# Approximate values from a learned model (not simulated directly)

ML-r2SCAN+rVV10 predicts that the CrO2 (110)/SrS (100) interface (remark: this method failed a lab check) has an ideal work of separation of 0.82 J m-2. ML-r2SCAN+rVV10 predicts that the ZnV2O6 (001)/Ge (111) interface, fit 3 (remark: this method failed a lab check) has an ideal work of separation of 0.84 J m-2. ML-r2SCAN+rVV10 gives the YSi (010)/VN (100) interface (remark: this method failed a lab check) an ideal work of separation of 1.65 J m-2. ML-r2SCAN+rVV10 gives the Ni2Si (100)/β-W (110) interface, fit 3 (remark: this method failed a lab check) an ideal work of separation of 5.53 J m-2. ML-r2SCAN+rVV10 predicts that the InP (110)/CaF2 (111) interface, fit 2 (remark: this method failed a lab check) has an ideal work of separation of 0.39 J m-2. ML-r2SCAN+rVV10 gives P4/nmm PaAs2(101) on P-3m1 La2O2S(0001) (remark: this method failed a lab check) an ideal work of separation of 1.08 J m-2. ML-r2SCAN+rVV10 gives Pmn21 AgCu2PS4(010) on Cmc21 HfGeTe4(010) (remark: this method failed a lab check) an ideal work of separation of 0.25 J m-2. ML-r2SCAN+rVV10 gives the Ni (100)/Zr (0001) interface (remark: this method failed a lab check) an ideal work of separation of 5.04 J m-2.